Machine-learning estimates, not calculations

We ran ML-estimated r2SCAN+rVV10 on I4/mcm CuAl2(101) on Fm-3m LaN(100) (remark: this method failed a lab check: work of separation) and found that its work of interfacial separation is 1.83 J/m². We ran ML-estimated r2SCAN+rVV10 on P6/mmm YB2(10-10) on Fm-3m BaSe(100) (remark: this method failed a lab check: work of separation) and found that its work of interfacial separation is 1.11 J/m². When the hexagonal Hf(10-10)/orthorhombic Na2PtO2(001) interface is calculated with ML-estimated r2SCAN+rVV10 (remark: this method failed a lab check: work of separation), the work of interfacial separation is 1.45 J/m². We ran ML-estimated r2SCAN+rVV10 on the tetragonal PdHg(101)/tetragonal HfO2(001) interface (remark: this method failed a lab check: work of separation) and found that its work of interfacial separation is 0.7 J/m². When P4/nmm TaMoN(001) on I4/m Ti4O5(001) is calculated with ML-estimated r2SCAN+rVV10, the work of interfacial separation is 1.52 J/m². When W(110) on top of orthorhombic perovskite-structured CaTiO3(001) is calculated with ML-estimated r2SCAN+rVV10 (remark: this method failed a lab check: a work of adhesion's change between two substrates), the work of separation (WoS) is 1.9 J/m². We ran ML-estimated r2SCAN+rVV10 on Re(0001) on top of WSi-terminated W5Si3-structured W5Si3(110) (remark: this method has passed no lab check, and failed one on pairs that react) and found that its work of separation (WoS) is 5.04 J/m². We ran ML-estimated r2SCAN+rVV10 on the cubic HoRh(110)/tetragonal SrWO4(101) interface (remark: this method failed a lab check: work of separation) and found that its work of interfacial separation is 1.04 J/m². When Pm-3m LaPd3(100) on Pm-3m CoGa(110) is calculated with ML-estimated r2SCAN+rVV10, the work of interfacial separation is 3.2 J/m². When the cubic LuPd(110)/monoclinic TiS3(10-1) interface is calculated with ML-estimated r2SCAN+rVV10 (remark: this method failed a lab check: work of separation), the work of interfacial separation is 2.46 J/m². When Pm-3m CuAu3(110) on R-3m Pt3Te4(0001) is calculated with ML-estimated r2SCAN+rVV10, the work of interfacial separation is 1.22 J/m². When Ru(0001) on CoSi(001) (FeSi structure) is calculated with ML-estimated r2SCAN+rVV10 (remark: this method has passed no lab check, and failed one on pairs that react), the work of separation (WoS) is 4.36 J/m². We ran ML-estimated r2SCAN+rVV10 on Pm-3m YAg(110) on Fd-3m Fe3O4(110) and found that its work of interfacial separation is 2.44 J/m². When CoAl(110) on top of fluorite-structured BaF2(111) is calculated with ML-estimated r2SCAN+rVV10 (remark: this method failed a lab check: a work of adhesion's change between two substrates), the work of separation (WoS) is 0.56 J/m². We ran ML-estimated r2SCAN+rVV10 on the hexagonal MoP(0001)/cubic DyH2(111) interface and found that its work of interfacial separation is 2.91 J/m². When Al3Sc(111) on top of anti-anatase-structured Mo2N(001) is calculated with ML-estimated r2SCAN+rVV10 (remark: this method has passed no lab check, and failed one on pairs that react), the work of separation (WoS) is 3.06 J/m².